Surrogate-model predictions

* beta-Si3N4, Ga_Si-Nb_Si associate: ML-HSE06 hybrid DFT binding energy (positive if they attract) (Ga_Si(-1) + Nb_Si(0) → Ga_Si–Nb_Si(-1)) 0.07 eV
* monoclinic HfO2 (P21/c, No. 14), Ca_Hf-Na_Hf associate: ML-predicted HSE06 hybrid DFT (remark: shallow levels aren't counted) transition level above valence band (-3/-5) 2.47 eV
* GaN (P63mc), W migration by the interstitial mechanism, wurtzite, charge +4: ML-predicted r2SCAN meta-GGA migration barrier 1.69 eV
* InP, Ti_In-Y_In associate: surrogate HSE06 hybrid DFT binding energy (positive if they attract) (Ti_In(0) + Y_In(0) → Ti_In–Y_In(0)) 0.03 eV